Estimates for ideal, clean interfaces

With ML-r2SCAN+rVV10, we obtain for a hexagonal Mo2GaC(0001)/rhombohedral Pt2Te3(0001) stack a separation work of 2.33 J m-2.